Estimates, from a fitted model

For each compound: ML-estimated Debye temperature Θ_D [kelvins]; ML-estimated bulk modulus B [GPa]; ML-estimated Young modulus [GPa]
cubic LiSn2Cu [Fm-3m]: 245, 57, 67
Ga19.32Mo4S1.68: 292, 88, 130
BaSi3: 337, 44.8, 73
ScSi6: 572, 99, 150
Zr0.1Te0.9: 153, 24.8, 38
TaCoGe: 407, 207, 280
NbReH: 386, 254, 280
TbPt4Ag: 258, 187, 200
Pt0.1Cu0.9O: 335, 131, 100
BaMgCoP2: 339, 60, 100
PtGe4: 304, 117, 130
PtSn1.7Sb1.3: 238, 104, 120
ZrCoPb [F-43m]: 276, 123, 150
LaOs4Cd12: 214, 96, 110
Ti4.29Zr0.71Sn3: 343, 108, 150
B4Os4N: 440, 371, 410
Nb1.7Ni2Sn1.3: 257, 161, 140
EuZnTi3: 275, 64, 80
Be22Fe: 1120, 134, 270
AgNd(WO4)2: 298, 110, 100
Ni3As2S2: 304, 101, 100
CaZn8TeP6O27: 452, 91, 110
Lu6Nb2Ni2Sn: 219, 84, 110
Li3Sm2NbZn2O9: 452, 118, 160